# Neural-network predictions for known or invented materials

Crystal & Space group & Method & Remark & Result \\
\hline
Al$_{18}$ZnCo$_8$Mn$_9$ & Ibam & ML-r²SCAN & - & estimated electronic band gap 0.00 eV \\
Ag$_3$Hf/HfO$_2$ interface & - & ML-r²SCAN & a learned potential made the glass & ideal work of separation with unrelaxed surfaces 1.61 J m⁻² \\
NaHoCaSe$_2$S & Cmcm & ML-HSE & 4f levels left out & estimated electronic band gap 2.52 eV \\
amorphous SiO2/HfO2 with an oxide layer of 50% Gd and 50% U & - & ML-r²SCAN & a learned potential made the glass; this method failed a lab check; the HfO2 is largely crystalline & threshold voltage shift -0.226 V \\
MgGaRhGe & F-43m & ML-r²SCAN & - & ħω_p 5.69 eV \\
I41/amd Sn(110) on P4/nmm SnO(001) & - & ML-r2SCAN+rVV10 & this method failed a lab check & work per unit area to separate the interface into two free surfaces 0.44 J m⁻² \\
CaCdAsI & R3m & ML-HSE & - & estimated electronic band gap 1.94 eV \\
V$_5$ZrSc$_4$ & P4/mmm & ML-r²SCAN & - & ħω_p 2.20 eV \\